formula & symmetry & case & theory & remark & result \\
\hline
YAg$_{2}$Sb$_{2}$ & Cmcm & - & ML-r2SCAN & - & bare plasma frequency ω$_{pl}$ 4.5 eV \\
(10$\bar{1}$2)-oriented MnTaB$_{4}$ surface & P6/mmm & - & ML-PBEsol & - & work function 4.7 eV \\
(010)-oriented Sr$_{3}$RhIrO$_{6}$ surface & C2/c & from the bulk band edges & ML-r2SCAN & - & ionisation energy 2.1 eV \\
Ba$_{2}$PtZn & P2$_{1}$/m & - & ML-r2SCAN & - & predicted bandgap energy 0.0 eV \\
(105)-oriented Ce$_{2}$RuN$_{3}$ surface & Immm & - & ML-r2SCAN & - & work function 3.2 eV \\
amorphous Si–Al–O (20.8 at.% Si, 15.1 at.% Al and 64.2 at.% O) & - & - & ML-r2SCAN+rVV10 & a learned potential made the glass & density (d) 2.5 g/cm3 \\
Hg$_{0.5625}$Mg$_{0.4375}$S$_{0.5625}$Te$_{0.4375}$/Al$_{0.8125}$Ga$_{0.1875}$As$_{0.875}$P$_{0.125}$ heterojunction on Hg$_{0.25}$Cd$_{0.75}$S(001) & - & - & ML-HSE06+SOC & this method failed a lab check & conduction band offset ΔE$_{c}$ (positive if lower in Hg$_{0.5625}$Mg$_{0.4375}$S$_{0.5625}$Te$_{0.4375}$) 0.7 eV \\
ordered SrSe$_{0.2}$S$_{0.8}$ & C2/m & - & ML-r2SCAN & - & r2SCAN electronic dielectric constant 4.4 \\
Ca5Cu5Sn2As4 & Cm & - & ML-r2SCAN+rVV10 & - & predicted bandgap energy 0.0 eV \\
cubic Nb$_{3}$Ge (110)/cubic BaTe (100) & - & - & ML-r2SCAN+rVV10 & this method failed a lab check & work of separation per unit area 1.3 J m-2 \\
amorphous Si64Al30Sr6 oxynitride with 33% N & - & - & ML-HSE06 & a learned potential made the glass & predicted E$_{gap}$ (incl. tail states) 4.5 eV \\
Pd (111) contact to monolayer phosphorene & - & - & ML-r2SCAN+rVV10 & - & ideal work of separation (unrelaxed) 2.8 J m-2 \\
Ba$_{2}$Zn$_{2}$Co$_{2}$PtAu & Cmm2 & - & ML-r2SCAN & - & bare plasma frequency ω$_{pl}$ 2.3 eV \\
As$_{2}$W$_{4}$C$_{2}$O$_{19}$ & P$\bar{1}$ & - & ML-r2SCAN & - & hole effective mass 6 m0 \\
CaGa$_{3}$In$_{2}$ & Pm$\bar{3}$ & - & ML-r2SCAN & - & enthalpy of formation -0.2 eV per atom \\
SrPd$_{2}$Sn$_{2}$ & C2/m & - & ML-r2SCAN & - & bare plasma frequency ω$_{pl}$ 4.8 eV \\
(021)-oriented Fe$_{5}$Co surface & Cmmm & - & ML-RPBE & - & RPBE adsorption energy of C 1.4 eV \\
Cd$_{2}$ZnTe$_{3}$ & Cc & - & ML-HSE06 & - & predicted bandgap energy 1.7 eV \\
(213)-oriented Ni$_{3}$AgAs$_{3}$ surface & Pmmn & - & ML-r2SCAN+rVV10 & - & work function 4.9 eV \\
Rb$_{2}$NaFeF$_{6}$ & Fm$\bar{3}$m & - & ML-r2SCAN, quasi-harmonic to first order & - & r²SCAN orientation-averaged coefficient of linear thermal expansion at room temperature 30 ppm/K \\
amorphous Si96B2Mg2 oxynitride with 43% N & - & - & ML-r2SCAN+rVV10 & a learned potential made the glass & elastic modulus 144 GPa \\
amorphous Sc–Al–La–O (21.6 at.% Sc, 10 at.% Al, 8.4 at.% La and 60 at.% O) & - & - & ML-r2SCAN+rVV10 & a learned potential made the glass & density (d) 4.4 g/cm3 \\
PtAl$_{2}$ & Fm$\bar{3}$m & V$_{\mathrm{Pt}}$[0] defect, μ_Pt at the Pt-rich limit & ML-r2SCAN & - & formation energy E$_{f}$ 3.8 eV \\
Rb$_{2}$LiGaF$_{6}$ & R$\bar{3}$m & - & ML-r2SCAN & - & enthalpy of formation -3.1 eV per atom \\